A fitted model's guesses (not simulated directly).

With ML-r2SCAN+rVV10, we obtain for Ta(110) on a CoSi₂(111) substrate (remark: this method failed a lab check) an ideal work of separation of 4.54 J/m².
Calculations on Pt(111) on Sn-ended Ti2SnC(0001) (211 MAX structure) with ML-r2SCAN+rVV10 (remark: this method failed a lab check) yield an ideal work of separation of 3.37 J/m².
Calculations on TiAl(101) on a ZnTiO₃(0001) substrate with ML-r2SCAN+rVV10 (remark: this method failed a lab check) yield an ideal work of separation of 1.76 J/m².
Calculations on Pb(001) on a MgGa₂O₄(001) substrate with ML-r2SCAN+rVV10 (remark: this method failed a lab check) yield an ideal work of separation of 0.42 J/m².
With ML-r2SCAN+rVV10, we obtain for Rh(001) on TaN-ended Ta2N(−12−11) (ε-Fe2N structure) (remark: this method failed a lab check) an ideal work of separation of 5.33 J/m².
Calculations on Sb(0001) on a polar orthorhombic hafnia-structured ZrO₂(210) substrate with ML-r2SCAN+rVV10 (remark: this method failed a lab check) yield an ideal work of separation of 0.47 J/m².
With ML-r2SCAN+rVV10, we obtain for CuPd(110) on ScPO4(100) (zircon structure) (remark: this method failed a lab check) an ideal work of separation of 0.75 J/m².
Calculations on Pt(111) on a MoO₂(100) substrate with ML-r2SCAN+rVV10 (remark: this method failed a lab check) yield an ideal work of separation of 1.72 J/m².
Calculations on RuAl(110) on a Ta₂O₅(100) substrate with ML-r2SCAN+rVV10 (remark: this method failed a lab check) yield an ideal work of separation of 1.32 J/m².
Calculations on NiAl(110) on a Ta₂O₅(111) substrate with ML-r2SCAN+rVV10 (remark: this method failed a lab check) yield an ideal work of separation of 0.91 J/m².
Calculations on Ir(001) on SrHfO3(001) (orthorhombic perovskite structure) with ML-r2SCAN+rVV10 (remark: this method failed a lab check) yield an ideal work of separation of 1.99 J/m².
Calculations on V(110) on a MoSi-terminated Mo₃Si(001) substrate with ML-r2SCAN+rVV10 (remark: this method failed a lab check) yield an ideal work of separation of 4.87 J/m².
With ML-r2SCAN+rVV10, we obtain for Rh(111) on HfC(110) (rock salt structure) (remark: this method failed a lab check) an ideal work of separation of 5.07 J/m².
With ML-r2SCAN+rVV10, we obtain for Au(111) on a C-terminated Ti₃AlC(001) substrate (remark: this method failed a lab check) an ideal work of separation of 2.86 J/m².
Calculations on Cr(110) on a zinc blende-structured SiC(110) substrate with ML-r2SCAN+rVV10 (remark: this method failed a lab check) yield an ideal work of separation of 3.90 J/m².
With ML-r2SCAN+rVV10, we obtain for K(110) on a TaB(101) substrate (remark: this method failed a lab check) an ideal work of separation of 1.04 J/m².
Calculations on Pt(111) on Ti-ended Ti2SC(0001) (211 MAX structure) with ML-r2SCAN+rVV10 (remark: this method failed a lab check) yield an ideal work of separation of 5.92 J/m².
With ML-r2SCAN+rVV10, we obtain for W(110) on a Pd₂Si(0001) substrate (remark: this method failed a lab check) an ideal work of separation of 3.84 J/m².
Calculations on RuAl(110) on a Sc₂Si₂O₇(110) substrate with ML-r2SCAN+rVV10 (remark: this method failed a lab check) yield an ideal work of separation of 1.03 J/m².
Calculations on CoAl(110) on TiO2(110) (rutile structure) with ML-r2SCAN+rVV10 (remark: this method failed a lab check) yield an ideal work of separation of 1.44 J/m².
With ML-r2SCAN+rVV10, we obtain for Cr(110) on a MoSi-terminated Mo₅Si₃(110) substrate (remark: this method failed a lab check) an ideal work of separation of 4.36 J/m².
With ML-r2SCAN+rVV10, we obtain for Au(111) on a S-terminated Ti₂SC(0001) substrate (remark: this method failed a lab check) an ideal work of separation of 1.26 J/m².
With ML-r2SCAN+rVV10, we obtain for CuAu(101) on a VC(001) substrate (remark: this method failed a lab check) an ideal work of separation of 1.99 J/m².
With ML-r2SCAN+rVV10, we obtain for Ag(001) on a BaWO₄(101) substrate (remark: this method failed a lab check) an ideal work of separation of 0.44 J/m².